Estimates, from a fitted model

# ML-estimated elastic constant C44 [GPa]; ML-estimated θ_D [K]; ML-estimated polycrystalline bulk modulus [gigapascals]
Ce<sub>3</sub>Ca: 19.7, 141, 18
LiBi<sub>0.94</sub>Sb<sub>0.06</sub>F<sub>4</sub>: 29.1, 291, 57
Mg0.08Al1.99Zn0.74Fe0.045Co0.135O4: 143, 754, 210
MnIn<sub>2</sub>CuO<sub>5</sub>: 56, 385, 150
Al<sub>0.8</sub>Co<sub>6.32</sub>W<sub>0.704</sub>Au<sub>0.176</sub>: 137, 426, 200
Mo<sub>3</sub>P<sub>7</sub>: 141, 633, 210
Fe2.925Zn0.081Mg0.069Al1.9Si3O11.38N0.62: 82, 673, 170
DyZr2B2C: 84, 475, 150
cubic Cr<sub>0.83</sub>Fe<sub>0.17</sub> (Im-3m, cubic): 116, 563, 180
Li<sub>0.23</sub>Fe<sub>1.77</sub>OHSe: 23.3, 286, 55
LuRb<sub>2</sub>I<sub>5</sub>: 4.94, 103, 12
Ti<sub>0.24</sub>V<sub>0.76</sub>: 38.4, 343, 140
Ir<sub>4</sub>O: 94, 295, 320
PtTe<sub>2</sub>O<sub>8</sub>: 99, 429, 120
GaZrGe<sub>2</sub>: 72, 385, 100
BiAgRb<sub>2</sub>Cl<sub>6</sub>: 7.9, 164, 27